Machine-learning estimates, not calculations

ML-r²SCAN+rVV10 run on Im-3m W(110) on P63/mmc Zr2InN(0001) finished: ideal work of separation (W_sep) = 5.09 J/m2
ML-r²SCAN+rVV10 run on BaSiO3 (001) grown on wurtzite CuI (10-10) finished: ideal work of separation (W_sep) = 0.24 J/m2
ML-r²SCAN+rVV10 run on I4/mmm MoSi2(110) on Fm-3m Ag(111) finished: ideal work of separation (W_sep) = 2.3 J/m2
ML-r²SCAN+rVV10 run on ThN (100) grown on tetragonal YSi2 (001) finished: ideal work of separation (W_sep) = 2.1 J/m2
ML-r²SCAN+rVV10 run on Mo2N (001) grown on BaZnF4 (010) (remark: this method failed a lab check: work of separation) finished: ideal work of separation (W_sep) = 0.8 J/m2
ML-r²SCAN+rVV10 run on CaMg2Bi2 (0001) grown on AgAlSe2 (110) finished: ideal work of separation (W_sep) = 0.72 J/m2
ML-r²SCAN+rVV10 run on Pm-3m Sc3InN(100) on Fm-3m NbC(100) finished: ideal work of separation (W_sep) = 3.79 J/m2
ML-r²SCAN+rVV10 run on Cmcm FeAl6(100) on P42/mnm CrO2(110) finished: ideal work of separation (W_sep) = 2.83 J/m2
ML-r²SCAN+rVV10 run on LaTe (100) grown on Nb5Si3 (110) finished: ideal work of separation (W_sep) = 1.96 J/m2
ML-r²SCAN+rVV10 run on LaMg3 (110) grown on Ti5Si3 (10-10) finished: ideal work of separation (W_sep) = 2.8 J/m2
ML-r²SCAN+rVV10 run on Au (111) grown on ferroelectric orthorhombic ZrO2 (110) (remark: this method failed a lab check: work of separation) finished: ideal work of separation (W_sep) = 1.03 J/m2
ML-r²SCAN+rVV10 run on Pb (111)/SrMoO4 (112) interface (remark: this method failed a lab check: a work of adhesion's change between two substrates) finished: separation work = 0.41 J/m2
ML-r²SCAN+rVV10 run on Fm-3m ScSb(100) on R-3m RbTmO2(10-11) (remark: this method failed a lab check: work of separation) finished: ideal work of separation (W_sep) = 0.41 J/m2
ML-r²SCAN+rVV10 run on ScRh3 (111) grown on Ba4Sb2O (101) (remark: this method failed a lab check: work of separation) finished: ideal work of separation (W_sep) = 1.6 J/m2
ML-r²SCAN+rVV10 run on Nb2B3 (010) grown on Ti3SiC2 (0001) finished: ideal work of separation (W_sep) = 4.4 J/m2
ML-r²SCAN+rVV10 run on Ta (110)/WO2 (111) interface (remark: this method has passed no lab check, and failed one on pairs that react) finished: separation work = 3.42 J/m2
ML-r²SCAN+rVV10 run on PtTe2 (0001) grown on Pt (110) finished: ideal work of separation (W_sep) = 2.2 J/m2
ML-r²SCAN+rVV10 run on Pt2Si (100) grown on ScF3 (110) (remark: this method failed a lab check: work of separation) finished: ideal work of separation (W_sep) = 0.39 J/m2
ML-r²SCAN+rVV10 run on Ge (100) grown on AlGaAs2 (001) [zincblende (100)] finished: ideal work of separation (W_sep) = 1.09 J/m2
ML-r²SCAN+rVV10 run on Lu (10-11) grown on Ti2GaC (0001) finished: ideal work of separation (W_sep) = 3.17 J/m2
ML-r²SCAN+rVV10 run on I4/mmm Sr4P2O(101) on P-421m BaS3(100) finished: ideal work of separation (W_sep) = 0.92 J/m2
ML-r²SCAN+rVV10 run on Ir (100) grown on Li (100) finished: ideal work of separation (W_sep) = 3.89 J/m2
ML-r²SCAN+rVV10 run on P6/mmm TaB2(10-11) on P63/mmc SrAgP(10-10) (remark: this method failed a lab check: work of separation) finished: ideal work of separation (W_sep) = 0.84 J/m2
ML-r²SCAN+rVV10 run on P63/mmc K3Bi(0001) on Fm-3m K2Se(111) finished: ideal work of separation (W_sep) = 0.35 J/m2
ML-r²SCAN+rVV10 run on Pd (100) grown on PdHg (111) finished: ideal work of separation (W_sep) = 2.88 J/m2
ML-r²SCAN+rVV10 run on Pd4Se (100) grown on AlB2-type YSi2 (10-11) finished: ideal work of separation (W_sep) = 3.57 J/m2
ML-r²SCAN+rVV10 run on RbBr (100) grown on Si2CN4 (100) finished: ideal work of separation (W_sep) = 0.4 J/m2
ML-r²SCAN+rVV10 run on Fm-3m Pd(110) on Pm-3m CuAu3(111) finished: ideal work of separation (W_sep) = 2.95 J/m2
ML-r²SCAN+rVV10 run on ScSi (010) grown on LiTl (100) finished: ideal work of separation (W_sep) = 1.44 J/m2
ML-r²SCAN+rVV10 run on RbAgO (110) grown on hexagonal CdS (10-10) finished: ideal work of separation (W_sep) = 0.45 J/m2
ML-r²SCAN+rVV10 run on Mo (100) grown on ScSb (100) finished: ideal work of separation (W_sep) = 2.69 J/m2
ML-r²SCAN+rVV10 run on YGe3 (001) grown on Mg2Ge (111) (remark: this method failed a lab check: work of separation) finished: ideal work of separation (W_sep) = 1.11 J/m2